Er2Mn2O7 in Ibam, #72 was studied in ML-r2SCAN, where its mean atomic volume equals 10.9 Å3/atom. AlCuMgPt in F-43m, #216 was studied in ML-r2SCAN, where its imaginary part of the interband dielectric function at 1 eV equals 11.7. Within ML-r2SCAN, Co2Fe2K2Mg4O11 in P21/m, #11 is found to have a hole density-of-states effective mass of 4.9 mₑ. Au2IrNi3P4Rh6 in Cmcm, #63 was studied in ML-r2SCAN, where its bulk modulus B equals 216 GPa. Within ML-r2SCAN, Li2Si5Sr3Ti3 in P63/m, #176 is found to have a solar-weighted absorptance of an optically thick sample of 54.5 %. C4H18Ga10N2 in C2, #5 was studied in ML-r²SCAN+rVV10, where its energy separation between the two highest valence bands equals 0.126 eV. Within ML-r²SCAN+rVV10, Al3Li4Mg2Ta4Te16 in P-1, #2 is found to have an imaginary part of the interband dielectric function at 1 eV of 3.20. Within ML-r2SCAN, Au3BaSi2 in C2/m, #12 is found to have a bulk modulus B of 75 GPa. Within ML-r²SCAN+U, CuScSiO4(OH) in P212121 is found to have a magnetization of 0.010 T. Within ML-r²SCAN + SOC, CsBiGe2Cl8 in P-1 is found to have a valence-band spin-splitting coefficient α of 0.0000 eV Å. Within ML-r2SCAN, Sr2Pd3AgGa4 in P-4m2 is found to have a bulk modulus B of 80 GPa. Mg3N8Nb3Ti in R-3m, #166 was studied in ML-r2SCAN, where its imaginary part of the interband dielectric function at 0.5 eV equals 5.0. the P63/mmc C(0001)/P-421c Pd4S(001) interface was studied in ML-r²SCAN+rVV10, where its minimum interfacial distance equals 2.30 Å. Within ML-r²SCAN+rVV10, SbScTeZr in Pmma, #51 is found to have a spectral width of the hyperbolic regime of 0.000 eV. BrFeH11Sr5 in P1, #1 was studied in ML-HSE06, where its estimated smallest direct gap equals 3.59 eV. Within ML-r²SCAN + SOC, C12H17NO5Se in P-1, #2 is found to have a valence-band spin-splitting coefficient α of 0.0000 eV Å.